# Values estimated by a neural network (not calculations)

* Bi3GaO6 (P-3m1), Bi_Ga, optimal growth conditions for forming the defect: ML-r2SCAN with HSE06 band edges (remark: further charges may be stable) defect formation energy E^f for a mid-gap Fermi level 0.65 eV
* Al6AsP5 (P31m), B_P: an ML model of the study of a defect (r2SCAN+rVV10, against HSE06's band edges) (remark: further charges may be stable) defect formation energy at mid-gap under the most favorable growth conditions 2.22 eV
* tri-α-PbO2-type zinc tantalate, H_i, optimal growth conditions for forming the defect: ML-r2SCAN with HSE06 band edges (remark: further charges may be stable) defect formation energy E^f for a mid-gap Fermi level -0.19 eV
* Na6WP4 (P6_3mc), C_P, optimal growth conditions for forming the defect: ML-r2SCAN+rVV10 with HSE06 band edges (remark: further charges may be stable) defect formation energy E^f for a mid-gap Fermi level 2.82 eV
* ordered In0.125Al0.875As (F-43m), V_As, optimal growth conditions for forming the defect: ML-r2SCAN with HSE06 band edges (remark: further charges may be stable) defect formation energy E^f for a mid-gap Fermi level 2.92 eV
* ordered In0.2Al0.8Sb (Imm2), Pm_In, optimal growth conditions for forming the defect: ML-r2SCAN+rVV10 with HSE06 band edges (remark: further charges may be stable) defect formation energy E^f for a mid-gap Fermi level 2.12 eV
* SrAg2TiS4 (I222), N_S, optimal growth conditions for forming the defect: ML-r2SCAN with HSE06 band edges (remark: further charges may be stable) defect formation energy E^f for a mid-gap Fermi level 2.15 eV
* LiAlZn3Hg2Se2S5 (Imm2), V_Zn, optimal growth conditions for forming the defect: ML-r2SCAN+rVV10 with HSE06 band edges (remark: further charges may be stable) defect formation energy E^f for a mid-gap Fermi level 1.38 eV
* ZnCd2Se3 (Cc), Cd_Zn, optimal growth conditions for forming the defect: ML-r2SCAN+rVV10 with HSE06 band edges (remark: further charges may be stable) defect formation energy E^f for a mid-gap Fermi level 0.01 eV
* Ba2TiS4 (Pnma), N_S, optimal growth conditions for forming the defect: ML-r2SCAN+rVV10 with HSE06 band edges (remark: further charges may be stable) defect formation energy E^f for a mid-gap Fermi level 2.28 eV
* Lu2Be4ZnMo2O11 (Imm2), La on Zn's site: an ML model of the study of a defect (r2SCAN, against HSE06's band edges, with one trapped carrier's self-interaction removed) (remark: further charges may be stable) defect formation energy at mid-gap under the most favorable growth conditions 2.73 eV
* terbium trihydroxide (P6_3/m), H_Tb, optimal growth conditions for forming the defect: ML-r2SCAN with HSE06 band edges (remark: further charges may be stable) defect formation energy E^f for a mid-gap Fermi level 2.04 eV
* Dy2OSe2 (P21/c), interstitial Se, in the growth that favours it most: ML-r2SCAN with HSE06 band edges (remark: further charges may be stable) defect formation energy E^f for a mid-gap Fermi level 2.02 eV
* CeHf3O8 (P1), N_O: an ML model of the study of a defect (r2SCAN, against HSE06's band edges) (remark: further charges may be stable) defect formation energy at mid-gap under the most favorable growth conditions 2.81 eV
* Mg2ZnO3 (Cmc2_1), vanadium substitutional on zinc, optimal growth conditions for forming the defect: ML-r2SCAN with HSE06 band edges (remark: further charges may be stable) defect formation energy E^f for a mid-gap Fermi level -0.05 eV
* La3Ag3Bi4 (I-43d), La_Ag, optimal growth conditions for forming the defect: ML-r2SCAN+rVV10 with HSE06 band edges (remark: further charges may be stable) defect formation energy E^f for a mid-gap Fermi level 4.16 eV
* barium diselenide (C2/c), As_Se, optimal growth conditions for forming the defect: ML-r2SCAN+rVV10 with HSE06 band edges (remark: further charges may be stable) defect formation energy E^f for a mid-gap Fermi level 1.69 eV
* chalcopyrite magnesium germanium diarsenide, In_Ge: an ML model of the study of a defect (r2SCAN, against HSE06's band edges) (remark: further charges may be stable) defect formation energy at mid-gap under the most favorable growth conditions 0.41 eV
* rubidium indium selenide (C2/c), Se_Rb, optimal growth conditions for forming the defect: ML-r2SCAN+rVV10 with HSE06 band edges (remark: further charges may be stable) defect formation energy E^f for a mid-gap Fermi level 1.05 eV
* ordered Hg0.5Cd0.5Te (P-4m2), F_Te, optimal growth conditions for forming the defect: ML-r2SCAN+rVV10 with HSE06 band edges (remark: further charges may be stable) defect formation energy E^f for a mid-gap Fermi level 1.13 eV
* BaPdTe (I4_1md), Pb_Te, optimal growth conditions for forming the defect: ML-r2SCAN+rVV10 with HSE06 band edges (remark: further charges may be stable) defect formation energy E^f for a mid-gap Fermi level 1.16 eV
* SiO2 (I-42d), P on Si's site, in the growth that favours it most: ML-r2SCAN with HSE06 band edges (remark: further charges may be stable) defect formation energy E^f for a mid-gap Fermi level 0.10 eV
* ordered Ga0.25Al0.75Sb (P-43m), Mn_Ga, optimal growth conditions for forming the defect: ML-r2SCAN+rVV10 with HSE06 band edges (remark: further charges may be stable) defect formation energy E^f for a mid-gap Fermi level 0.61 eV
* aluminium monosulfide (Imm2), V_S, optimal growth conditions for forming the defect: ML-r2SCAN+rVV10 with HSE06 band edges (remark: further charges may be stable) defect formation energy E^f for a mid-gap Fermi level 1.77 eV